Ba4Ni3O9 (No. 150); ML-r2SCAN; me*: 7.9 m₀
ZnTe/InAs0.8125P0.1875 on GaAs0.25Sb0.75(001); ML-HSE06 with spin–orbit coupling (remark: this method failed a lab check); conduction band offset (second layer relative to the first layer): -1.49 eV
Fe2CrPd (No. 225); ML-r2SCAN; plasma frequency: 4.66 eV
Ge3Y4 (R-3m); ML-r2SCAN; formation energy from the elements: -0.94 eV/atom
Rb5Sc4Si4O16F (No. 82); ML-r2SCAN; ε_inf: 2.87
Ca3Y4O9 (R3); ML-r2SCAN (remark: without LO-TO splitting); highest-frequency Γ mode without LO–TO splitting: 635 cm⁻¹
tetragonal SnO2(101) contacted by tetragonal YSi2(001), coincidence cell 3; ML-r2SCAN+rVV10 with HSE06 band edges (remark: this method failed a lab check); electron Schottky barrier: -0.31 eV
Ge5Ti4Ir4 (No. 87); ML-r2SCAN; plasma frequency: 2.28 eV